crystal & method & remark & formation energy [eV/atom] \\
\hline
amorphous Ge₀.₇₅Nb₀.₂₅O₂.₁₂ & ML-r2SCAN & a learned potential made the glass & -2.3 \\
amorphous Te₀.₇S₀.₁₉Si₀.₁₁ & ML-r²SCAN+D3 & a learned potential made the glass & 0.0 \\
amorphous Al68Sr23As9 oxide & ML-r2SCAN & a learned potential made the glass & -3.1 \\
amorphous Se₀.₅₈Ge₀.₃₅S₀.₀₇ & ML-r²SCAN+D3 & a learned potential made the glass & -0.2 \\
amorphous Sc65Si29Ta6 oxide & ML-r2SCAN & a learned potential made the glass & -3.4 \\
amorphous S₀.₇₆As₀.₂₄ & ML-r²SCAN+D3 & a learned potential made the glass & 0.0 \\
amorphous Sb oxynitride with 24% N & ML-r2SCAN & a learned potential made the glass & -1.3 \\
amorphous Te₀.₇₈Ge₀.₂₂ & ML-r²SCAN+D3 & a learned potential made the glass & 0.1 \\
amorphous Sr42La31S27 oxide & ML-r2SCAN & a learned potential made the glass & -3.1 \\
Ga₀.₆₆Ge₀.₂₇La₀.₀₇ glass & ML-r²SCAN+D3 & a learned potential made the glass & -0.6 \\
amorphous Te₀.₈₁Ge₀.₁₄As₀.₀₅ & ML-r²SCAN+D3 & a learned potential made the glass & 0.1 \\
amorphous Si₀.₆₂Sr₀.₃₃Al₀.₀₅O₁.₆₅ & ML-r2SCAN & a learned potential made the glass & -3.1 \\
amorphous Si₀.₄₄Al₀.₄₄La₀.₁₂O₁.₇₂ & ML-r2SCAN & a learned potential made the glass & -3.1 \\
amorphous La₀.₄₅Al₀.₄₃Si₀.₁₂O₁.₅₆ & ML-r2SCAN & a learned potential made the glass & -3.4 \\
amorphous Si₀.₄₆Sc₀.₃₁Ta₀.₂₃O₁.₉₆ & ML-r2SCAN & a learned potential made the glass & -3.1 \\
amorphous Sr61Sb32Al7 oxynitride with 15% N & ML-r2SCAN & a learned potential made the glass & -2.4 \\